This document contains no calculations or measurements, only machine-learned estimates of what each named method would give. Some random noise has been added.

Property: pair binding energy (neutral charge states, negative if unbound); system: one Cu atom in place of a host Si atom paired with the Hf_i defect at nearest-neighbour distance in SiGe (F-43m); ML-estimated HSE06 value: 2.39 eV.
This section concerns the first-neighbour pair formed by an added Ti atom on top of the layer and a single Nb adatom in monolayer WS2, whose pair binding energy (energy of the isolated neutral defects minus that of the neutral pair) in ML-estimated HSE06 is 1.49 eV.
The binding energy (cost of moving the two defects far apart, all species neutral) that ML-estimated HSE06 assigns to a pair of adjacent defects in germanium comprising an extra Mo atom between lattice sites and O on the Ge sublattice is 2.4 eV.
This section concerns the Ag(111)/anti-rutile-type Ti2N(101) interface after the addition of S at a dose of 5.3e14 cm^-2 (remark: this method has passed no lab check, and failed one on pairs that react), whose interfacial work of separation in ML-estimated r2SCAN+rVV10 is about 0.9 J/m².
The ML-estimated r2SCAN bulk-to-interface transfer energy (dopant energy at the best interface site minus that in the semiconductor) for interstitial Pt at the interface that Si(110) forms with YZn (relaxed from COD 1541248) (remark: an idealized interface) is -2.4 eV.
In the case of the Nb interstitial at an interface site in the amorphous PrYO3/Ge(001) stack (remark: an idealized interface; a learned potential made the glass), the bulk-to-interface transfer energy (dopant energy at the best interface site minus that in the semiconductor) from ML-estimated r2SCAN is about -2.5 eV.
Using ML-estimated HSE06, we find that the defect-pair binding energy (all species neutral, positive for attraction) for the P_Si substitutional defect adjacent to the Sc interstitial in SiGe, ordered as zinc blende (the real alloy is random) is 0.34 eV.
Applied to an added Pd atom on top of the layer directly beside one Pt atom adsorbed on the sheet in monolayer MoS2 (remark: all defects neutral), ML-estimated HSE06 gives the binding energy as 2.1 eV.
ML-estimated HSE06 defect-pair binding energy (all species neutral, positive for attraction) for a complex of a single Na atom replacing Si and substitutional Zr on the Si site at nearest-neighbour separation in SiGe (F-43m): about 1.9 eV.
What does ML-estimated HSE06 give for the binding energy (neutral pair relative to its separate neutral parts, positive if bound) of substitutional Bi on the W site and an added F atom on top of the layer on neighbouring sites in monolayer WS2? 1.6 eV.
Within the ML-estimated r2SCAN approximation, the work of adhesion (energy per area to part the interface into relaxed surfaces, leaving the impurity where the energy is lower) for the TiN(001)/Y2O3(110) (bixbyite structure) interface with S at a coverage of 1/3 ML (remark: not checked against measurements) takes the value 0.4 J/m2.
In ML-estimated HSE06, the neutral-pair binding energy (positive when the pair is more stable than its separate neutral parts) associated with a complex of Ti substituting for Zn and the H_O substitutional defect at nearest-neighbour separation in wurtzite ZnO is about -0.44 eV.
Evaluating the film-substrate work of separation (including relaxation, with the impurity remaining on the surface where it is more stable) for the interface between Ir(001) and Li2SiO3(100) (lithium metasilicate structure) containing N at 4.0 atoms per nm² (remark: not checked against measurements) with ML-estimated r2SCAN gives 0.4 J/m2.
If you need the relaxed separation work for the Cu(111)/B-ended ReB2(0001) (rhenium diboride structure) boundary decorated with 13.8 atoms/nm² of S (remark: this method has passed no lab check, and failed one on pairs that react), ML-estimated r2SCAN+rVV10 gives about 1.0 J/m².
Going by ML-estimated r2SCAN, the relaxed work of separation for a layer of Ir(111) on a substrate of M′-fergusonite-type YTaO4(010) with B at 2/3 monolayer coverage sandwiched between them (remark: not checked against measurements) should be 1.3 J/m2.
Property: relaxed separation energy per unit area; system: Rh(001) on Ga2O3(11-20) (corundum structure) with N at an areal density of 6.5 nm^-2 between them (remark: this method failed a lab check: a work of adhesion's change between two substrates); ML-estimated r2SCAN+rVV10 value: about 0.45 J/m².
